Estimates, from a fitted model

# ML-estimated elastic constant C13 [GPa]; ML-estimated bulk modulus [GPa]; ML-estimated rigidity modulus [GPa]; ML-estimated volume per atom [Å³/atom]
Lu0.94Nd0.06 25.5 47.5 28 29.7
Si3Ge7Ti10 74 139 90 15.67
AgRbSO4 27.6 37.5 13 15.73
caesium ozonide (CsO3) 7.1 15.9 6.2 21.4
F2 2.73 4.01 3.5 15.15
PdMg2 35.5 67 28 18.45
TbNa4Cs3Se3O14 24.3 37.4 20 17.02
V3Rb 14.9 37.8 16 23.8